Rough figures, taken from calculations and perturbed at random

When the 1NN complex of H at an interstitial site with Na at a site normally held by Sr in tetragonal SrTiO3 is calculated with approximate HSE06 (remark: sensitive to the host's soft mode; the perfect host can distort, which the reference lacks), the complex binding energy for total charge 0 is 0.14 eV.
We ran approximate HSE06 on the Y_La-H_i pair in A-type La2O3 and found that its binding energy (positive if they attract) (Y_La(0) + H_i(-1) → Y_La–H_i(-1)) is -0.08 eV.
When the first-neighbour pair formed by the O vacancy and F occupying one O site in monoclinic HfO2 is calculated with approximate HSE06, the binding energy (positive if they attract) (between neutral defects) is 0.33 eV.
We ran approximate HSE06 on a vacancy on the O sublattice in the first coordination shell of a single Al atom replacing Hf in HfZrO4 [Pc] (an ordered alloy) and found that its binding energy (positive if they attract) (Al_Hf(-1) + v_O(0) → Al_Hf–v_O(-1)) is 0.34 eV.
When the C_Si-F_C pair in 4H-SiC [P63mc] is calculated with approximate HSE06, the energy gain upon C_Si(0) + F_C(-1) → C_Si–F_C(-1) is 2.54 eV.
We ran approximate HSE06 on a complex of a hafnium atom occupying an yttrium site and the oxygen vacancy in bixbyite Y2O3 and found that its charge-conserving binding energy for Hf_Y(+1) + v_O(+1) → Hf_Y–v_O(+2) is -0.17 eV.
When a vacancy left by a missing O atom as a nearest neighbour of a vacancy left by a missing O atom in Cu2O [Pn-3m] is calculated with approximate HSE06, the binding energy in the neutral charge state is 0.21 eV.
We ran approximate HSE06 on the nearest-neighbour pair of B on the Si sublattice and one Te atom in place of a host Si atom in diamond cubic Si [Fd-3m] and found that its defect-pair binding energy for B_Si(-1) + Te_Si(+2) → B_Si–Te_Si(+1) is 0.58 eV.